Machine-learning estimates, not calculations

crystal  symmetry  case  functional  migration barrier [eV]
diamond-cubic silicon  #227  Zr hopping between interstitial positions, charge state 0  ML-estimated DFT (r2SCAN)  2.28
HfO2  P21/c  Co migration by the interstitial mechanism, monoclinic, charge +3  ML-DFT (r2SCAN)  3.74
SiC  P63mc  In migration by the vacancy mechanism, 4H, on C's site, paired with a vacancy of C, charge 0  ML-DFT (r2SCAN)  5.66
SnO  P4/nmm  vanadium migration by the interstitial mechanism, tetragonal, charge +5  ML-predicted hybrid DFT (HSE06)  1.07
Cu2O  Pn-3m  B migration by the interstitial mechanism, cuprite, charge +3  ML-hybrid DFT (HSE06)  1.05
diamond-cubic carbon  #227  Re–vacancy pair moving on the C sublattice, charge state 0  ML-DFT (r2SCAN)  8.25
corundum alumina  #167  W–vacancy pair moving on the Al sublattice, charge state -2  ML-DFT (r2SCAN)  2.94
tetragonal zirconia  #137  Ga–vacancy pair moving on the Zr sublattice, charge state -5  surrogate DFT (r2SCAN)  2.58
YOF  R-3m  P migration by the interstitial mechanism, rhombohedral, charge +1  surrogate DFT (r2SCAN)  1.24